According to ML-r2SCAN+rVV10, a monoclinic Ni3Sn4(001)/hexagonal BN(0001) junction (remark: this method failed a lab check) has a work of separation W_sep of 0.37 J m-2.

According to ML-HSE, CdMnSn2O7 (space group Cmcm) has an estimated Eg of 2.73 eV.

According to ML-r²SCAN, triclinic W2YLaSr2O11 (space group P-1, #2) has an electronic contribution to the dielectric constant of 4.28.

According to ML-r²SCAN, (Ca,Eu)Ox-inserted amorphous SiO2/HfO2 (inserted cations: 75% Ca, 25% Eu) (remark: a learned potential made the glass; this method failed a lab check; the HfO2 is largely crystalline) has a gate threshold voltage shift of -0.768 V.